YGa₂ on a GaP(110) substrate
functional: ML-r²SCAN with HSE06 band edges
remark: this method failed a lab check
Schottky barrier to the conduction band: 1.13 eV

VZn₃ on an O-terminated diamond(100) substrate
functional: ML-r²SCAN with HSE06 band edges
remark: this method failed a lab check
Schottky barrier to the conduction band: 3.21 eV

ScAg4 on SiGe(110)
functional: ML-r²SCAN with HSE06 band edges
remark: this method failed a lab check
Schottky barrier to the conduction band: 0.54 eV

V₃Si on a H-terminated diamond(100) substrate
functional: ML-r²SCAN with HSE06 band edges
remark: this method failed a lab check
Schottky barrier to the conduction band: 4.87 eV

Nb₃Os on a Si(100) substrate, with Au segregated at the interface
functional: ML-r²SCAN with HSE06 band edges
remark: this method failed a lab check
Schottky barrier to the conduction band: 0.44 eV

TiAl3 on 3C-SiC(110)
functional: ML-r²SCAN with HSE06 band edges
remark: this method failed a lab check
Schottky barrier to the conduction band: 0.57 eV

TiSi₂ on a N-terminated diamond(111) substrate
functional: ML-r²SCAN with HSE06 band edges
remark: this method failed a lab check
Schottky barrier to the conduction band: 1.67 eV

NiAs2 on AlSb(110)
functional: ML-r²SCAN with HSE06 band edges
remark: this method failed a lab check
Schottky barrier to the conduction band: 1.01 eV

Cu2Sb on AlGaN2(000-1)
functional: ML-r²SCAN with HSE06 band edges
remark: this method failed a lab check
Schottky barrier to the conduction band: 2.52 eV

PdGa on Ge(111)
functional: ML-r²SCAN with HSE06 band edges
remark: this method failed a lab check
Schottky barrier to the conduction band: 0.65 eV

Ni₅Ga₃ on a GaN(101̄0) substrate
functional: ML-r²SCAN with HSE06 band edges
remark: this method failed a lab check
Schottky barrier to the conduction band: 1.20 eV

CuS₂ on a 3C-SiC(100) substrate
functional: ML-r²SCAN with HSE06 band edges
remark: this method failed a lab check
Schottky barrier to the conduction band: -0.05 eV